Estimated by a model fitted to DFT

| Formula | Theory | Remark | Work of separation [J/m²] |
|---|---|---|---|
| NdPt2(110) [Fd-3m] on bismuth tantalate (010) [Pnna] | estimated r²SCAN+rVV10 | this method failed a lab check: work of separation | 2.1 |
| titanium(III) oxide (0001) [R-3c] on CsS(010) [Immm] | estimated r²SCAN+rVV10 | this method failed a lab check: work of separation | 1.07 |
| rhodium(111)/Mo-terminated trimolybdenum silicide (110) (A15 type) stack | estimated r²SCAN+rVV10 | this method has passed no lab check, and failed one on pairs that react | 5.16 |
| RbSmSe2(10-14) [R-3m] on Li2AgSb(110) [F-43m] | estimated r²SCAN+rVV10 | - | 0.59 |
| La10Si8O3(10-10) [P6/mmm] on zirconium nitride (100) [Fm-3m] | estimated r²SCAN+rVV10 | - | 1.49 |
| titanium nitride (100) [Fm-3m] on boron carbide (010) [Cm] | estimated r²SCAN+rVV10 | this method failed a lab check: work of separation | 2.24 |
| scandium(0001)/ruthenium diboride (110) (ruthenium diboride type) stack | estimated r²SCAN+rVV10 | this method has passed no lab check, and failed one on pairs that react | 4.77 |
| molybdenum disilicide (001) [I4/mmm] on hafnium oxide (100) [Pca21] | estimated r²SCAN+rVV10 | this method failed a lab check: work of separation | 1.61 |
| Nb3S4(10-10) [P63/m] on BaAg5(11-21) [P6/mmm] | estimated r²SCAN+rVV10 | - | 1.39 |
| aluminum antimonide (111)B [F-43m] on barium fluoride (111) [Fm-3m] | estimated r²SCAN+rVV10 | - | 0.64 |
| Y(0001) on TiO2(001) (anatase structure) | estimated r²SCAN+rVV10 | this method failed a lab check: a work of adhesion's change between two substrates | 2.84 |
| Cmcm YSi(010) on R3m RbIO3(11-20) | estimated r²SCAN+rVV10 | this method failed a lab check: work of separation | 2.86 |